- orthorhombic B<sub>2</sub>SiO<sub>5</sub> [Pnnm], temperature: 300: ML-r2SCAN meta-GGA direction-averaged phonon thermal conductivity of the isotopically pure crystal at room temperature from the Boltzmann transport equation with r2SCAN 12.8 W/(m K)